YLiSi in P4/nmm was studied in ML-DFT-r2SCAN, where its Poisson ratio equals 0.183.
the cobalt manganese vanadium oxide CoMnV4O12 in C2, monoclinic was studied in ML-r2SCAN+U, where its Poisson ratio equals 0.288.
Within ML-DFT-r2SCAN, Sc2Co5Si4B in Fm-3m is found to have a Poisson ratio of 0.237.
BiTh4Sb2Se in P2/m, monoclinic was studied in ML-r2SCAN+rVV10, where its Poisson ratio equals 0.299.
the hafnium bismuth molybdenum phosphide HfBiMo5P6 in P-62m, hexagonal was studied in ML-DFT-r2SCAN, where its Poisson ratio equals 0.258.
the silver telluride Ag3Te2 in R32, rhombohedral was studied in ML-DFT-r2SCAN, where its Poisson ratio equals 0.384.
Ti2CoGa8 in P4/mmm was studied in ML-DFT-r2SCAN, where its Poisson ratio equals 0.302.
the scandium platinum arsenide Sc2Pt6As5 in I4/mmm, tetragonal was studied in ML-DFT-r2SCAN, where its Poisson ratio equals 0.434.